Surrogate-model predictions

ML-predicted HSE06 run on h-BN, defect pair of Ti substituting for B and Ta substituting for B finished: complex binding energy for (Ta_B–Ti_B)⁻ from Ta_B⁰ + Ti_B⁻ (isolated defects minus complex) = 1.53 eV
ML-estimated HSE06 run on 4H-SiC, defect pair of Fe substituting for Si and a C antisite on the Si site finished: complex binding energy for Fermi energy at mid-gap (isolated defects minus complex) = 0.24 eV
ML-HSE06 run on wurtzite AlN, defect pair of the H interstitial and Fe substituting for Al finished: complex binding energy for (Fe_Al–Hᵢ)⁺ from Fe_Al⁰ + Hᵢ⁺ (isolated defects minus complex) = 0.27 eV
ML-HSE06 run on HfO2 (space group Pca21), Ba on Hf's site next to C on O's site finished: complex binding energy for (Ba_Hf–C_O)⁻ from Ba_Hf²⁻ + C_O⁺ (isolated defects minus complex) = 1.5 eV
ML-estimated HSE06 run on theta-Al₂O₃, defect pair of N substituting for O and C substituting for O finished: complex binding energy for (C_O–N_O)³⁻ from C_O²⁻ + N_O⁻ (isolated defects minus complex) = -0.67 eV
ML-estimated HSE06 run on beta-Ga2O3 (space group C2/m), B on Ga's site next to F on O's site finished: complex binding energy for (B_Ga–F_O)⁺ from B_Ga⁰ + F_O⁺ (isolated defects minus complex) = 0.49 eV
surrogate HSE06 run on anatase TiO2 (space group I41/amd), Mg on Ti's site next to interstitial Cr finished: complex binding energy for Fermi energy at the conduction band edge (isolated defects minus complex) = 0.42 eV
ML-estimated HSE06 run on Si-I, defect pair of the N interstitial and substitutional Ag finished: complex binding energy for (Ag_Si–Nᵢ)⁰ from Ag_Si⁰ + Nᵢ⁰ (isolated defects minus complex) = 1.45 eV
ML-estimated HSE06 run on α-GaN, defect pair of the Be interstitial and Ta substituting for Ga finished: complex binding energy for (Ta_Ga–Beᵢ)⁰ from Ta_Ga⁰ + Beᵢ²⁺ + 2 e⁻ (isolated defects minus complex) = 0.79 eV
estimated HSE06 run on beta-Si₃N₄ (space group P6₃/m), defect pair of P substituting for Si and a N antisite on the Si site finished: complex binding energy for (N_Si–P_Si)²⁻ from N_Si³⁻ + P_Si⁺ (isolated defects minus complex) = 2.69 eV
ML-estimated HSE06 run on zinc-blende Si₀.₅Ge₀.₅, defect pair of the Cu interstitial and Cu substituting for Ge, chemically ordered alloy finished: complex binding energy for (Cu_Ge–Cuᵢ)⁻ from Cu_Ge²⁻ + Cuᵢ⁺ (isolated defects minus complex) = 1.25 eV
ML-HSE06 run on ZB GaAs, defect pair of Te substituting for As and Mn substituting for Ga finished: complex binding energy for (Mn_Ga–Te_As)⁰ from Mn_Ga⁻ + Te_As⁺ (isolated defects minus complex) = 0.59 eV
surrogate HSE06 run on ordered Hf₀.₅Zr₀.₅O₂ (space group Pc), defect pair of the Be interstitial and Al substituting for Zr, chemically ordered alloy finished: complex binding energy for neutral defects (isolated defects minus complex) = 3.94 eV
surrogate HSE06 run on rutile SnO₂, defect pair of the Li interstitial and Ti substituting for Sn finished: complex binding energy for (Ti_Sn–Liᵢ)⁺ from Ti_Sn⁰ + Liᵢ⁺ (isolated defects minus complex) = 0.2 eV
estimated HSE06 run on InGaZnO4 (space group P2/m), Mg on In's site next to interstitial vanadium (V, which isn't a vacancy), an ordered alloy finished: complex binding energy for Fermi energy at the conduction band edge (isolated defects minus complex) = 0.67 eV
ML-estimated HSE06 run on monoclinic ZrO2 (space group P21/c), Li on Zr's site next to Ta on Zr's site finished: complex binding energy for neutral defects (isolated defects minus complex) = 3.84 eV
estimated HSE06 run on diamond-cubic Ge (space group Fd-3m), O on Ge's site next to interstitial Mn finished: complex binding energy for (O_Ge–Mnᵢ)⁰ from O_Ge⁰ + Mnᵢ⁰ (isolated defects minus complex) = 2.03 eV
ML-predicted HSE06 run on diamond (C), defect pair of the Co interstitial and substitutional Pt finished: complex binding energy for (Pt_C–Coᵢ)⁺ from Pt_C⁰ + Coᵢ⁺ (isolated defects minus complex) = 1.41 eV
surrogate HSE06 run on α-quartz SiO2 (space group P3221), Ga on Si's site next to Li on Si's site finished: complex binding energy for (Ga_Si–Li_Si)⁴⁻ from Ga_Si⁻ + Li_Si³⁻ (isolated defects minus complex) = -2.31 eV
estimated HSE06 run on bixbyite In2O3 (space group Ia-3), F on O's site next to S on O's site finished: complex binding energy for neutral defects (isolated defects minus complex) = 0.17 eV
ML-estimated HSE06 run on CuAu-I ordered In₀.₅Ga₀.₅As, defect pair of the Cl interstitial and Sc substituting for In, chemically ordered alloy finished: complex binding energy for neutral defects (isolated defects minus complex) = 0.38 eV